Estimates for ideal, clean interfaces

When I4/mmm TiH2(101) on I4/mmm La2O2Te(103) is calculated with surrogate r²SCAN+rVV10 (remark: this method failed a lab check: work of separation), the separation work is 0.93 J/m².

When R-3m CuRhO2(01-12) on P63/mmc CuScO2(10-10) is calculated with surrogate r²SCAN+rVV10, the separation work is 1.51 J/m².

We ran surrogate r²SCAN+rVV10 on Zr₂Se (010) (Pnnm) on hafnium disulfide (0001) (P3̄m1) (remark: this method failed a lab check: work of separation) and found that its separation work is 1.59 J/m².

When zirconium molybdate (001) (C2/c) on mercuric fluoride (110) (Fm3̄m) is calculated with surrogate r²SCAN+rVV10, the separation work is 0.7 J/m².

We ran surrogate r²SCAN+rVV10 on Ti₃Ge (110) (I4̄) on silica (001) (P4₁2₁2) (remark: this method failed a lab check: work of separation) and found that its separation work is 2.7 J/m².

We ran surrogate r²SCAN+rVV10 on HfRu (110) (Pm3̄m) on copper germanide (100) (Pmmn) and found that its separation work is 3.56 J/m².

We ran surrogate r²SCAN+rVV10 on P4/mmm BaNb4O6(001) on Pm-3m MgPd(110) and found that its separation work is 1.21 J/m².

We ran surrogate r²SCAN+rVV10 on Ir₃Si (001) (I4/mcm) on niobium triselenide (001) (P2₁/m) and found that its separation work is 2.04 J/m².

We ran surrogate r²SCAN+rVV10 on I41/amd Sn(110) on R-3m Ca2PI(10-14) (remark: this method failed a lab check: work of separation) and found that its separation work is 0.72 J/m².

When Pnma YScO3(001) on P4/nmm LaOF(100) is calculated with surrogate r²SCAN+rVV10, the separation work is 1.57 J/m².

When Ti₂AlC (0001) (P6₃/mmc) on calcium (110) (Fm3̄m) is calculated with surrogate r²SCAN+rVV10, the separation work is 1.84 J/m².

We ran surrogate r²SCAN+rVV10 on P63/mmc La(0001) on Pnma Ca3SiO(100) (remark: this method failed a lab check: work of separation) and found that its separation work is 1.13 J/m².

We ran surrogate r²SCAN+rVV10 on P63/mmc Zr(10-10) on P21/m MoTe2(001) and found that its separation work is 1.85 J/m².

We ran surrogate r²SCAN+rVV10 on P63/mmc C(0001) on Pna21 MgSiN2(100) (remark: this method failed a lab check: work of separation) and found that its separation work is 0.45 J/m².

We ran surrogate r²SCAN+rVV10 on titanium nitride (100) (Fm3̄m) on VNi₃ (112) (I4/mmm) and found that its separation work is 2.63 J/m².

When P63/mmc Hf(0001) on P4/mbm Nb3B2(111) is calculated with surrogate r²SCAN+rVV10, the separation work is 4.66 J/m².

We ran surrogate r²SCAN+rVV10 on sodium iodide (100) (Fm3̄m) on ceria (111) (Fm3̄m) and found that its separation work is 0.31 J/m².

When chromium dioxide (100) (P4₂/mnm) on Nb₃Pt (110) (Pm3̄n) is calculated with surrogate r²SCAN+rVV10, the separation work is 4.44 J/m².

We ran surrogate r²SCAN+rVV10 on LuIr₂ (111) (Fd3̄m) on YNi₂ (111) (Fd3̄m) and found that its separation work is 5.09 J/m².

We ran surrogate r²SCAN+rVV10 on Nb₄AlC₃ (0001) (P6₃/mmc) on carbon (0001) (P6₃/mmc) and found that its separation work is 1.21 J/m².

When titanium aluminide (101) (P4/mmm) on calcium carbonate (101̄4) (R3̄c) is calculated with surrogate r²SCAN+rVV10 (remark: this method failed a lab check: work of separation), the separation work is 0.97 J/m².

When tantalum nitride (101̄0) (P6̄m2) on scandium trialuminide (110) (Pm3̄m) is calculated with surrogate r²SCAN+rVV10, the separation work is 2.63 J/m².

We ran surrogate r²SCAN+rVV10 on P-43m Cu3VSe4(110) on P21/c LaTaO4(100) and found that its separation work is 0.79 J/m².

We ran surrogate r²SCAN+rVV10 on iridium oxide (110) with a silver (001) overlayer (remark: this method has passed no lab check, and failed one on pairs that react) and found that its ideal work of separation (W_sep) is 1.82 J/m².